Machine-learning estimates, not calculations

At the ML-r2SCAN level, Co interstitial migration in orthorhombic yttrium fluoride (Pnma) (q = 0) shows a migration barrier of 0.8 eV.